Q: What does ML-r2SCAN meta-GGA give for Sc6In5 (C2/m)?
A: The lowest free-carrier plasma energy is 1.76 eV.

Q: What does ML-r2SCAN meta-GGA give for Ca4Pt3Cr (R-3m)?
A: The universal elastic anisotropy index is 0.217.

Task: estimate the ML-r2SCAN+rVV10 with HSE06 band edges result for a C dopant on a S site in iron trisulfide (FeS3) (Cmcm, No. 63) (at the allowed chemical potentials that minimize its formation energy) (remark: further charges may be stable).
Answer: formation energy in the +2 charge state with the Fermi level at the valence band maximum 2.82 eV

Task: estimate the ML-r2SCAN+rVV10 shifted to the HSE06 gap result for SbH8PdSe2Br3Cl6 (P1, No. 1).
Answer: ideal solar cell efficiency η (thickness L = 0.5 μm, direct absorption) 11.1 %

Q: What does ML-r2SCAN meta-GGA give for CaAlAsO (P6_3mc, No. 186)?
A: The hole eff. mass (c direction) is 4.7 m0.

Task: estimate the ML-r2SCAN + spin-orbit coupling result for Cs3GdV2O8 (P-3m1, No. 164).
Answer: k-linear conduction-band spin-splitting coefficient 0.0000 eV Å

Q: What does ML-r2SCAN+U give for GdCr(PO4)2 (P2_12_12, No. 18)?
A: The magnetization M is 0.214 μB/atom.

Task: estimate the ML-r2SCAN meta-GGA result for Ti2CuAl3 (R-3m).
Answer: Poisson's ratio 0.199

Task: estimate the ML-r2SCAN meta-GGA result for Mn2NiPdFe2Al2 (P-4m2, No. 115).
Answer: spectral reflectance R(λ) at 633 nm 52.9 %

Task: estimate the ML-r2SCAN meta-GGA result for Gd2HfMg (P4/mmm, No. 123).
Answer: maximum local magnetic moment 7.3 μB

Task: estimate the ML-r2SCAN meta-GGA result for ordered Al0.25Sc0.75N (P2/c, No. 13).
Answer: conduction-band polaron mass 0.44 m0

Task: estimate the ML-r2SCAN meta-GGA result for Ni2CuSi2 (C2/m).
Answer: imaginary relative permittivity (2nk) at 633 nm 20.4